ErRh4Zr3 [Im-3m, cubic] by ML-DFT-r2SCAN => shear modulus 27.9 GPa
V3W5Cu2 [Pmm2] by ML-DFT-r2SCAN => shear modulus 101 GPa